According to ML-r2SCAN, amorphous Al51Co42Ti7 (remark: a learned potential made the glass) has a formation energy relative to the pure elements of -0.23 eV per atom.
At the ML-r2SCAN+rVV10 level, amorphous Pb45Ba43Te12 oxide (remark: a learned potential made the glass) shows a formation energy relative to the pure elements of -1.90 eV per atom.
According to ML-r2SCAN+rVV10, a-Si0.63Y0.37O0.53N0.86 (remark: a learned potential made the glass) has a formation energy relative to the pure elements of -2.11 eV per atom.
According to ML-r2SCAN+rVV10, a-Ga26Mg26Se48 (at.%) (remark: a learned potential made the glass) has a formation energy relative to the pure elements of -0.92 eV per atom.
According to ML-r2SCAN+rVV10, a-La2O3–Sc2O3 (78 mol% La2O3, 22 mol% Sc2O3) (remark: a learned potential made the glass) has a formation energy relative to the pure elements of -3.70 eV per atom.
At the ML-r2SCAN+rVV10 level, a-As36P26Se38 (at.%) (remark: a learned potential made the glass) shows a formation energy relative to the pure elements of 0.05 eV per atom.
At the ML-r2SCAN+rVV10 level, a-In2O3–BaO (35.1 mol% In2O3, 64.9 mol% BaO) (remark: a learned potential made the glass) shows a formation energy relative to the pure elements of -2.29 eV per atom.
At the ML-r2SCAN+rVV10 level, amorphous Al39Hf38Zr23 oxynitride with 50% N (remark: a learned potential made the glass) shows a formation energy relative to the pure elements of -2.49 eV per atom.
At the ML-r2SCAN+rVV10 level, a-HfO2–GeO2 (58 mol% HfO2, 42 mol% GeO2) (remark: a learned potential made the glass) shows a formation energy relative to the pure elements of -2.87 eV per atom.
According to ML-r2SCAN+rVV10, a-Ga2O3–In2O3–ZnO–CaO (26.1 mol% Ga2O3, 18.8 mol% In2O3, 27.5 mol% ZnO, 27.5 mol% CaO) (remark: a learned potential made the glass) has a formation energy relative to the pure elements of -2.07 eV per atom.
At the ML-r2SCAN+rVV10 level, amorphous Si54La28Sr13Ta5 oxide (remark: a learned potential made the glass) shows a formation energy relative to the pure elements of -3.30 eV per atom.
According to ML-r2SCAN+rVV10, amorphous Ge44S35Se21 (remark: a learned potential made the glass) has a formation energy relative to the pure elements of -0.19 eV per atom.
According to ML-r2SCAN+rVV10, a-B2O3–SiO2–MgO (35.1 mol% B2O3, 47.3 mol% SiO2, 17.6 mol% MgO) (remark: a learned potential made the glass) has a formation energy relative to the pure elements of -2.73 eV per atom.
At the ML-r2SCAN+rVV10 level, a-Ca0.64Zr0.23B0.1Ta0.03O0.53N0.53 (remark: a learned potential made the glass) shows a formation energy relative to the pure elements of -2.21 eV per atom.
At the ML-r2SCAN+rVV10 level, a-Nb56Zr41H3 (at.%, density 2.595 g/cm³) (remark: a learned potential made the glass) shows a formation energy relative to the pure elements of 0.26 eV per atom.
At the ML-r2SCAN+rVV10 level, amorphous Ge59Ga20Te21 (remark: a learned potential made the glass) shows a formation energy relative to the pure elements of 0.04 eV per atom.
At the ML-r2SCAN+rVV10 level, amorphous N58Sc42 oxynitride with 36% N (remark: a learned potential made the glass) shows a formation energy relative to the pure elements of -1.94 eV per atom.
According to ML-r2SCAN+rVV10, a-Ge11Sb12Te77 (at.%) (remark: a learned potential made the glass) has a formation energy relative to the pure elements of 0.07 eV per atom.
At the ML-r2SCAN+rVV10 level, a-SiO0.76N0.83 (remark: a learned potential made the glass) shows a formation energy relative to the pure elements of -1.85 eV per atom.
According to ML-r2SCAN, amorphous Ti63Ca37 (remark: a learned potential made the glass) has a formation energy relative to the pure elements of 0.27 eV per atom.
At the ML-r2SCAN+rVV10 level, amorphous Ge29Sb12Se55S4 (remark: a learned potential made the glass) shows a formation energy relative to the pure elements of -0.18 eV per atom.
At the ML-r2SCAN+rVV10 level, a-ZnO–Ga2O3–Al2O3 (90.7 mol% ZnO, 6 mol% Ga2O3, 3.3 mol% Al2O3) (remark: a learned potential made the glass) shows a formation energy relative to the pure elements of -1.71 eV per atom.
According to ML-r2SCAN+rVV10, a-Si8Sb37Te55 (at.%) (remark: a learned potential made the glass) has a formation energy relative to the pure elements of 0.03 eV per atom.
According to ML-r2SCAN+rVV10, a-Zr39In29S32 (at.%) (remark: a learned potential made the glass) has a formation energy relative to the pure elements of -0.85 eV per atom.
At the ML-r2SCAN+rVV10 level, amorphous Sb77B15H8 at 2.205 g/cm³ (remark: a learned potential made the glass) shows a formation energy relative to the pure elements of 0.26 eV per atom.
According to ML-r2SCAN+rVV10, a-HfO2–TiO2–ZrO2–SiO2 (58 mol% HfO2, 17 mol% TiO2, 14 mol% ZrO2, 11 mol% SiO2) (remark: a learned potential made the glass) has a formation energy relative to the pure elements of -3.56 eV per atom.
According to ML-r2SCAN+rVV10, amorphous Si83Co12Li5 oxide (remark: a learned potential made the glass) has a formation energy relative to the pure elements of -2.87 eV per atom.
According to ML-r2SCAN+rVV10, a-Ta23Si74N3 (at.%, density 2.505 g/cm³) (remark: a learned potential made the glass) has a formation energy relative to the pure elements of 0.12 eV per atom.
At the ML-r2SCAN+rVV10 level, amorphous Ge20Sb17Sn7Se56 (remark: a learned potential made the glass) shows a formation energy relative to the pure elements of -0.19 eV per atom.
At the ML-r2SCAN level, amorphous B56Si23Mg21 (remark: a learned potential made the glass) shows a formation energy relative to the pure elements of 0.04 eV per atom.
At the ML-r2SCAN level, Fe63Co12Si4B21 amorphous alloy (at.%) (remark: a learned potential made the glass) shows a formation energy relative to the pure elements of -0.01 eV per atom.
According to ML-r2SCAN+rVV10, a-Al2O3–Ga2O3–PbO–ZnO (30.6 mol% Al2O3, 30.6 mol% Ga2O3, 22.6 mol% PbO, 16.1 mol% ZnO) (remark: a learned potential made the glass) has a formation energy relative to the pure elements of -2.39 eV per atom.